Surrogate-model predictions

AuCu3-type TmIn3(100)/cubic MnS(100) by estimated r2SCAN+rVV10 (remark: this method failed a lab check: work of separation) -> work of separation 1.03 J/m²
Cr(110) on MoB(110) (α-MoB structure) by estimated r2SCAN+rVV10 (remark: this method has passed no lab check, and failed one on pairs that react) -> work of separation 3.89 J/m²
C15 NdPt2(110)/hexagonal ZnO(11-20) by estimated r2SCAN+rVV10 (remark: this method failed a lab check: work of separation) -> work of separation 2.28 J/m²
half-Heusler TmNiSb(100)/half-Heusler TaRuSb(110) by estimated r2SCAN+rVV10 -> work of separation 2.68 J/m²
monoclinic Li3TaO4(001)/orthorhombic Sr3As4(110) by estimated r2SCAN+rVV10 -> work of separation 0.74 J/m²
tetragonal CoPt(001)/cubic ZnAl2O4(100) by estimated r2SCAN+rVV10 (remark: this method failed a lab check: work of separation) -> work of separation 2.46 J/m²
AuCu3-type TmIn3(100)/β′-NbRu(111) by estimated r2SCAN+rVV10 -> work of separation 3.48 J/m²
pyrite-type PdAs2(100)/orthorhombic NiFe2O4(100) [spinel (110)] by estimated r2SCAN+rVV10 (remark: this method failed a lab check: work of separation) -> work of separation 1.21 J/m²
P4/mbm KAlF4(001) on I-42m Zr3GeO8(001) by estimated r2SCAN+rVV10 -> work of separation 0.3 J/m²
orthorhombic Pd2B(110)/tetragonal TiH2(112) by estimated r2SCAN+rVV10 -> work of separation 2.41 J/m²
hexagonal Zr5Ge3(10-10)/orthorhombic Bi2SiO5(100) by estimated r2SCAN+rVV10 (remark: this method failed a lab check: work of separation) -> work of separation 4.16 J/m²
bcc Nb(110)/orthorhombic Cr3C2(001) by estimated r2SCAN+rVV10 -> work of separation 5.34 J/m²